Surrogate-model predictions

Task: estimate the estimated r²SCAN+rVV10 result for V-ended A15-structured V3Si(001) covered by Li(110) (remark: this method has passed no lab check, and failed one on pairs that react).
Answer: work of separation 1.97 J/m²

Q: What does estimated r²SCAN+rVV10 give for a tetragonal MoO2(101)/TiSi2(010) [Fddd] junction?
A: The work of separation is 2.39 J/m².

Q: What does estimated r²SCAN+rVV10 give for P21/c TaON(100) on Ibam Ba2ZnBi2(010)?
A: The work of separation is 1.03 J/m².

Q: What does estimated r²SCAN+rVV10 give for Fd-3m NdMg2(100) on Pmc21 AlGaN2(010) [wurtzite (10-10)] (remark: this method failed a lab check: work of separation)?
A: The work of separation is 2.38 J/m².

Task: estimate the estimated r²SCAN+rVV10 result for a cubic Cu(100)/tetragonal WSi2(101) junction.
Answer: work of separation 3.22 J/m²

Task: estimate the estimated r²SCAN+rVV10 result for Pm-3m LaMg(100) on I4/mmm WSi2(001).
Answer: work of separation 3.04 J/m²

Task: estimate the estimated r²SCAN+rVV10 result for a hexagonal Ta2AlC(0001)/hexagonal AlN(10-10) junction (remark: this method failed a lab check: work of separation).
Answer: work of separation 2.9 J/m²

Task: estimate the estimated r²SCAN+rVV10 result for Fe2P-structured Pd2Si(11−21) covered by Rh(001) (remark: this method has passed no lab check, and failed one on pairs that react).
Answer: work of separation 4.01 J/m²

Q: What does estimated r²SCAN+rVV10 give for wurtzite-structured ZnO(11−20) covered by AgMg(110) (remark: this method failed a lab check: a work of adhesion's change between two substrates)?
A: The work of separation is 1.69 J/m².

Task: estimate the estimated r²SCAN+rVV10 result for a cubic ScSe(100)/hexagonal AlB2(10-12) junction.
Answer: work of separation 1.95 J/m²

Task: estimate the estimated r²SCAN+rVV10 result for a tetragonal CuGaS2(101)/trigonal HfS2(0001) junction.
Answer: work of separation 0.26 J/m²

Q: What does estimated r²SCAN+rVV10 give for an orthorhombic Ba2ZnBi2(010)/rhombohedral BaTiF6(01-12) junction?
A: The work of separation is 0.6 J/m².

Q: What does estimated r²SCAN+rVV10 give for lithium niobate-structured LiNbO3(11−20) covered by AgMg(110) (remark: this method failed a lab check: a work of adhesion's change between two substrates)?
A: The work of separation is 1.2 J/m².

Task: estimate the estimated r²SCAN+rVV10 result for Fd-3m LaRh2(111) on P63/mmc Lu(0001).
Answer: work of separation 2.98 J/m²

Task: estimate the estimated r²SCAN+rVV10 result for a hexagonal MgB2(10-11)/hexagonal Zr3Al3C5(0001) junction.
Answer: work of separation 2.24 J/m²

Q: What does estimated r²SCAN+rVV10 give for Fm-3m PrH2(110) on P63/mmc Mg(0001)?
A: The work of separation is 1.09 J/m².

Task: estimate the estimated r²SCAN+rVV10 result for P-31c Ti3O(0001) on P-62m TaN(10-10).
Answer: work of separation 6.36 J/m²

Task: estimate the estimated r²SCAN+rVV10 result for a hexagonal SrAgP(0001)/trigonal HfS2(0001) junction.
Answer: work of separation 1.05 J/m²

Q: What does estimated r²SCAN+rVV10 give for a hexagonal Ta2GaC(0001)/rhombohedral ZrCl2(0001) junction (remark: this method failed a lab check: work of separation)?
A: The work of separation is 0.35 J/m².

Task: estimate the estimated r²SCAN+rVV10 result for a rhombohedral Sb(0001)/hexagonal ZnS(0001)A junction (remark: this method failed a lab check: work of separation).
Answer: work of separation 0.46 J/m²

Task: estimate the estimated r²SCAN+rVV10 result for a rhombohedral Sb(0001)/tetragonal ZrO2(101) junction (remark: this method failed a lab check: work of separation).
Answer: work of separation 0.37 J/m²

Task: estimate the estimated r²SCAN+rVV10 result for a cubic Ag(110)/tetragonal BaWO4(112) junction (remark: this method failed a lab check: work of separation).
Answer: work of separation 0.59 J/m²

Task: estimate the estimated r²SCAN+rVV10 result for a tetragonal Nb4O5(100)/cubic Rh(110) junction.
Answer: work of separation 4.41 J/m²

Task: estimate the estimated r²SCAN+rVV10 result for P63/mmc Sm(0001) on P63/mmc Re(10-11).
Answer: work of separation 3.72 J/m²